The ML-estimated melting temperature T_m of As1 Co1 Fe1 S4 is 1355 K (room temperature).
The ML-estimated melting temperature T_m of As0.96Sb0.04 is 1122 K (room temperature).
The ML-estimated melting temperature T_m of InAg₁.₇₅Sb₅.₇₂Cl₀.₀₃Se₁₁ is 1077 K (room temperature).
The ML-estimated melting temperature T_m of Ru3 Si7 is 1724 K (room temperature).
The ML-estimated melting temperature T_m of Cs1 O3 Ta1 is 1574 K (room temperature).
The ML-estimated melting temperature T_m of Cl6 K3 La1 is 932 K (room temperature).
The ML-estimated melting temperature T_m of SrIrF6 is 993 K (room temperature).
The ML-estimated melting temperature T_m of Cl4 Cu1 In1 is 406 K (room temperature).
The ML-estimated melting temperature T_m of Cu1 F7 K2 Li3 is 780 K (room temperature).
The ML-estimated melting temperature T_m of Ge1 Rh1 Ti1 is 2000 K (room temperature).